If I recall correctly, Ce0.92Y0.08Pt3Ge has an ML-estimated melting point of 1700 K.